# Values estimated by a neural network

We ran ML-HSE06+D3 on PuPCl (R3m, rhombohedral) and found that its enthalpy of formation is -1.69 eV/atom.
When GaY3O6 (Cmc21, orthorhombic) is calculated with ML-r2SCAN+rVV10, the enthalpy of formation is -3.50 eV/atom.
When As2HfSnS6 (Cm, monoclinic) is calculated with ML-r2SCAN+rVV10, the enthalpy of formation is -0.68 eV/atom.
When RuAg3Ni2Mn2 (Cmcm, orthorhombic) is calculated with ML-r2SCAN, the enthalpy of formation is 0.02 eV/atom.
When W2Nb3ScC6 (P3m1, trigonal) is calculated with ML-r2SCAN, the enthalpy of formation is -0.50 eV/atom.
We ran ML-r2SCAN on Mn3GaFe4SbPd5 (P-6, hexagonal) and found that its enthalpy of formation is -0.22 eV/atom.
When BaCa2Cs3F9 (P-4m2, tetragonal) is calculated with ML-r2SCAN, the enthalpy of formation is -3.67 eV/atom.
We ran ML-r2SCAN on Ca3MoO6 (R-3) and found that its enthalpy of formation is -2.95 eV/atom.